# A fitted model's guesses (not first-principles results)

ML-r²SCAN with HSE06 band edges run on BaHfN2 (barium hafnium nitride) in P4/nmm, #129, Y substituting for Ba (YBa), at the defect's most favorable μ limit (remark: further charges may be stable) finished: formation energy with Fermi level in mid gap = 0.4 eV
ML-r²SCAN with HSE06 band edges run on calcium zirconate in C2/c, #15, native Zr interstitial (Zr_i), at the defect's most favorable μ limit (remark: further charges may be stable) finished: formation energy with Fermi level in mid gap = -1.5 eV